Surrogate-model predictions

Task: estimate the ML-HSE06 result for the As_Si-K_i pair in zinc-blende SiGe [F-43m] (an ordered alloy).
Answer: binding energy of the 0 complex 0.13 eV

Q: What does ML-predicted r2SCAN give for interstitial chromium diffusion in CaF2 [Fm-3m] (fluorite-type, charge +1)?
A: The migration barrier is 1.9 eV.